These calculated values have been blurred a little, so none is exact

With approximate HSE06 hybrid DFT, we obtain for the C_Ga-C_Ga complex in GaN an ε(0/+) − Ev of 2.25 eV. With approximate HSE06 hybrid DFT, we obtain for Hf on Si's site next to Hf on Si's site in beta-Si3N4 (P63/m) (remark: some electrons of Hf_Si–Hf_Si(-3) may be the host's own) an ε(3-/2-) − Ev of 5.68 eV. Calculations on the V_Al-Y_Al complex in corundum (Al2O3) with approximate HSE06 hybrid DFT (remark: Y_Al–v_Al(+2) can rearrange into a lower defect; the host may rearrange around Y_Al–v_Al(+2); Y_Al–v_Al(+1) can rearrange into a lower defect; the host may rearrange around Y_Al–v_Al(+1); Y_Al–v_Al can rearrange into a lower defect) yield an ε(+/2+) − Ev of 1.04 eV. With approximate HSE06 hybrid DFT, we obtain for the Y_Zr-La_Zr complex in monoclinic ZrO2 (remark: the host may rearrange around La_Zr–Y_Zr(+1)) an ε(0/+) − Ev of 0.84 eV. Calculations on the point defect La_Zr in ordered Hf0.5Zr0.5O2 (Pc) (compositionally ordered alloy) with approximate HSE06 hybrid DFT (remark: the host may rearrange around La_Zr(+1)) yield an ε(0/+) − Ev of 0.45 eV. With approximate HSE06 hybrid DFT, we obtain for a pair made of substitutional vanadium on the Si site and substitutional F on the C site in 4H-SiC (P6_3mc) (remark: F_C–vanadium_Si(+4) may not be converged) an ε(3+/4+) − Ev of 0.5 eV. With approximate HSE06 hybrid DFT, we obtain for the Si_Hf-C_O complex in HfO2 (Pca2_1) (remark: the host may rearrange around C_O–Si_Hf(+6); C_O–Si_Hf(+6) may not be converged) an ε(4+/6+) − Ev of 2.32 eV. Calculations on a vacancy of Se next to a vacancy of Zn in zinc-blende ZnSe (F-43m) with approximate HSE06 hybrid DFT (remark: the host may rearrange around v_Se–v_Zn(+2)) yield an ε(+/2+) − Ev of 0.21 eV. With approximate HSE06 hybrid DFT, we obtain for the Mg_Ti-Ga_Ti complex in rutile TiO2 (remark: sensitive to the host's soft mode; the host may rearrange around Ga_Ti–Mg_Ti(+2); Ga_Ti–Mg_Ti(0) may not be converged) an ε(0/2+) − Ev of 0.18 eV. With approximate HSE06 hybrid DFT, we obtain for the Ga_Sn-Al_Sn complex in rutile SnO2 an ε(2-/-) − Ev of 1.33 eV. Calculations on interstitial H in α-quartz SiO2 (P3221) with approximate HSE06 hybrid DFT yield an ε(-/+) − Ev of 5.63 eV. Calculations on C on O's site next to In on Ga's site in beta-Ga2O3 (C2/m) with approximate HSE06 hybrid DFT (remark: C_O–In_Ga(+4) may not be converged) yield an ε(3+/4+) − Ev of 1.94 eV. Calculations on the V_Ge-C_Ge complex in Ge with approximate HSE06 hybrid DFT yield an ε(-/0) − Ev of 0.32 eV. With approximate HSE06 hybrid DFT, we obtain for the Y_Hf-P_Si complex in hafnon (HfSiO4) an ε(0/+) − Ev of 0.68 eV. Calculations on a vacancy of N next to interstitial H in BN (F-43m) with approximate HSE06 hybrid DFT (remark: v_N–H_i(-1) can rearrange into a lower defect; v_N–H_i can rearrange into a lower defect) yield an ε(-/0) − Ev of 5.42 eV. Calculations on the Si_C-Al_C complex in cubic diamond (C) with approximate HSE06 hybrid DFT yield an ε(0/+) − Ev of 2.56 eV. Calculations on the V_In-Si_In complex in c-In2O3 with approximate HSE06 hybrid DFT (remark: the host may rearrange around Si_In–v_In(+1)) yield an ε(2-/+) − Ev of 2.12 eV. With approximate HSE06 hybrid DFT, we obtain for the N_i-As_Si complex in Si an ε(0/2+) − Ev of 0.16 eV. With approximate HSE06 hybrid DFT, we obtain for Be on Ga's site next to a vacancy of As in CuAu-I ordered InGaAs2 (P-4m2) (an ordered alloy) an ε(0/2+) − Ev of 0.32 eV. Calculations on the V_La-Sr_La complex in hexagonal La2O3 with approximate HSE06 hybrid DFT (remark: the host may rearrange around Sr_La–v_La(0); the host may rearrange around Sr_La–v_La(-2)) yield an ε(2-/0) − Ev of 1.18 eV. With approximate HSE06 hybrid DFT, we obtain for the Te_P-N_P complex in GaP (remark: the host may rearrange around N_P–Te_P(-1)) an ε(-/+) − Ev of 1.43 eV. With approximate HSE06 hybrid DFT, we obtain for N on O's site in MgO (Fm-3m) an ε(0/+) − Ev of 1.24 eV. Calculations on the Mg_Zn-Ag_Zn complex in ZnO with approximate HSE06 hybrid DFT yield an ε(-/0) − Ev of 1.14 eV. Calculations on Si on Ga's site next to a vacancy of O in InGaZnO4 (P2/m) (an ordered alloy) with approximate HSE06 hybrid DFT yield an ε(+/3+) − Ev of 2.57 eV. Calculations on the V_N-Li_Al complex in AlN with approximate HSE06 hybrid DFT yield an ε(-/0) − Ev of 1.9 eV. Calculations on the H_i-Se_P complex in InP with approximate HSE06 hybrid DFT yield an ε(0/2+) − Ev of 1.63 eV. Calculations on Al on Si's site next to N on O's site in ZrSiO4 (I41/amd) with approximate HSE06 hybrid DFT (remark: Al_Si–N_O(+6) has rearranged away from the named sites; Al_Si–N_O(+6) may not be converged; Al_Si–N_O(+4) has rearranged away from the named sites) yield an ε(4+/6+) − Ev of 1.18 eV.